Machine-learning estimates, not calculations

Formula, Functional, Remark, Work of separation [J/m²]
tetragonal Nb₅Te₄(100)/fcc Pt(111) junction, ML-predicted r2SCAN+rVV10, -, 2.2
monoclinic AlNbO₄(20-1)/cubic ZnS(110) junction, ML-predicted r2SCAN+rVV10, -, 0.34
Pbcn Mo2C(101) on P-3m1 SrZn2P2(0001), ML-predicted r2SCAN+rVV10, this method failed a lab check: work of separation, 2.45
Sb(0001)–tungsten carbide-type MoC(10−10) interface, ML-predicted r2SCAN+rVV10, "this method has passed no lab check, and failed one on pairs that react", 0.99
orthorhombic Pd₃Te₂(010)/cubic SrMg(110) junction, ML-predicted r2SCAN+rVV10, -, 2.2
hexagonal WC(10-10)/tetragonal LiOH(001) junction, ML-predicted r2SCAN+rVV10, this method failed a lab check: work of separation, 0.41
rhombohedral Bi₄Se₃(0001)/cubic CoSi(100) junction, ML-predicted r2SCAN+rVV10, -, 0.94
hexagonal Ru(0001)/orthorhombic RuB₂(100) junction, ML-predicted r2SCAN+rVV10, -, 4.54
fcc Pb(100)/monoclinic TaAs₂(10-1) junction, ML-predicted r2SCAN+rVV10, -, 0.91
bcc Cs(110)/β-Ta₂N(0001) junction, ML-predicted r2SCAN+rVV10, -, 1.32
tetragonal TaO₂(100)/tetragonal SnO₂(101) junction, ML-predicted r2SCAN+rVV10, this method failed a lab check: work of separation, 3.56
bcc W(110)/rutile RuO₂(101) junction, ML-predicted r2SCAN+rVV10, -, 4.69
Fm-3m ZrO2(110) on P-1 Mg2V2O7(001), ML-predicted r2SCAN+rVV10, -, 1.4
Y(0001)–Co2Si-type Ni₂Si(101) interface, ML-predicted r2SCAN+rVV10, "this method has passed no lab check, and failed one on pairs that react", 3.63
tetragonal LaCuOSe(100)/orthorhombic Sr₂PdO₃(001) junction, ML-predicted r2SCAN+rVV10, -, 0.95
tetragonal BaHfN₂(001)/cubic GaSb(110) junction, ML-predicted r2SCAN+rVV10, -, 0.45
P63mc ZnO(0001)B on P3121 BaZnO2(10-10), ML-predicted r2SCAN+rVV10, -, 2.23
I4/mcm Fe2B(001) on P213 PdGa(100), ML-predicted r2SCAN+rVV10, -, 3.22
trigonal Ti₃O(0001)/cubic LuMg(111) junction, ML-predicted r2SCAN+rVV10, -, 3.23
Fm-3m Rb2Te(110) on Pnma LaYO3(100), ML-predicted r2SCAN+rVV10, -, 0.84
WC-type MoP(10-11)/hexagonal KSnAs(10-10) junction, ML-predicted r2SCAN+rVV10, this method failed a lab check: work of separation, 1.32
orthorhombic Cu₂GeTe₃(010)/tetragonal Cu₂CdSiTe₄(110) junction, ML-predicted r2SCAN+rVV10, this method failed a lab check: work of separation, 0.63
cubic RbAu(110)/tetragonal Th₂N₂Te(103) junction, ML-predicted r2SCAN+rVV10, -, 0.66
hexagonal Hf₅Al₃N(0001)/NiAs-type RhTe(10-11) junction, ML-predicted r2SCAN+rVV10, -, 3.59